ML-r²SCAN predicts that In6 O12 U1 (space group #148) has a highest phonon frequency of 749 cm-1.
ML-r²SCAN gives AlY3Sc4O12 (space group Pm) a highest phonon frequency of 754 cm-1.
ML-r²SCAN predicts that Ag1 Au1 Pd1 Se4 Si1 (space group #5) has a highest phonon frequency of 439 cm-1.
ML-r²SCAN gives ZnInAgIr (space group Cccm) a highest phonon frequency of 211 cm-1.
ML-r²SCAN predicts that C1 Fe1 Zr1 (space group #189) has a highest phonon frequency of 619 cm-1.
ML-r²SCAN gives Cu2 Mg1 S4 Ti1 (space group #121) a highest phonon frequency of 447 cm-1.
ML-r²SCAN predicts that Hf3 P4 Sc1 (space group #13) has a highest phonon frequency of 370 cm-1.
ML-r²SCAN gives RhP4 (space group C2/c) a highest phonon frequency of 496 cm-1.